However they are worded, all statements below give machine-learned estimates of the named method's results, not calculations or measurements. Some random noise has been added.

The predicted segregation energy (negative when the best interface site is more stable than a site inside the semiconductor) for an interstitial Al atom at the boundary between Si(001) and a film of TiSb (remark: an idealized interface), using estimated r2SCAN, is about -2.6 eV.
Note that the estimated r2SCAN interface segregation energy (referenced to the dopant inside the semiconductor, negative if the best interface site attracts it) for a single vanadium interstitial sitting between the NbGe2 film and the Ge(110) surface (remark: an idealized interface) is -2.67 eV.
At the estimated r2SCAN level, the work of separation (relaxed separated slabs minus the joined interface, per unit area, with the impurity on its preferred side) for Co(0001) bonded to In2O3(01-12) (corundum structure) with 0.39 ML of Zr in between (remark: not checked against measurements) is about 3.0 J/m².
Going by estimated r2SCAN+rVV10, the relaxed film-substrate work of separation for Ag(111) on LaOBr(001) (matlockite structure) with S at an areal density of 8.2 nm^-2 where the two meet (remark: this method failed a lab check: a work of adhesion's change between two substrates) should be about 0.47 J/m².
Estimated defect binding energy (pair and separate parts all uncharged, positive means bound) for SiGe containing a single Ca atom replacing Ge and the Ca-on-Ge substitution as nearest neighbours (estimated HSE06): 1.9 eV.
The predicted attachment energy (one extra neutral interstitial joining a neutral cluster, positive if bound) for Ge containing a single Al interstitial attached to a complex of one vacancy and three Bi on adjoining lattice sites, using estimated HSE06, is about 2.3 eV.
The table lists the estimated r2SCAN best-site segregation energy (interface minus semiconductor interior) for an interface between PdGe (MnP type) and Si(001) containing F at an interstitial site (remark: an idealized interface) as -0.82 eV.
For rhombohedral LaAlO3 with a single Nb atom replacing La sitting right next to the La vacancy, the estimated HSE06 neutral complex binding energy is 5.1 eV.
For the interfacial dopant segregation energy of a substitutional Ga atom in the interfacial region of Hf/Si(001) (remark: an idealized interface), estimated r2SCAN yields about -0.6 eV.
The short answer is that the estimated HSE06 neutral binding energy (referenced to the two isolated neutral defects, positive if pairing is favoured) for a pair of adjacent defects in Al2O3 (R-3c) comprising one Sc atom in place of a host Al atom and the Mn interstitial is 1.2 eV.
Q: What is the estimated r2SCAN segregation energy per atom (most stable interface position minus a position inside the semiconductor) for S at an interstitial site located at the SiGe(001)/TaNi2 boundary (remark: an idealized interface)? A: -2.4 eV.
